a-Ba0.8La0.2O1.1–In2AsP interface by ML-r2SCAN with hybrid band edges (remark: a learned potential made the glass; this method failed a lab check) => conduction band step from In2AsP to Ba0.8La0.2O1.1 2.06 eV
amorphous Al7Ga3 by ML-r²SCAN (remark: a learned potential made the glass; the modulus is about 15% above a fully relaxed glass's) => elastic modulus (E) 77 GPa